Estimated by a model fitted to DFT

A nearest-neighbor pair of antimony at a carbon site and magnesium replacing a silicon atom in 4H-SiC was studied in surrogate HSE06 (remark: shallow levels aren't counted), where its +2/+1 thermodynamic level (from VBM) equals 0.26 eV. Carbon substituting for oxygen paired with titanium replacing an aluminum atom in θ-Al2O3 (C2/m) was studied in ML-predicted HSE06 (remark: shallow levels aren't counted), where its energy of the +3/+1 transition above the valence band top equals 1.62 eV.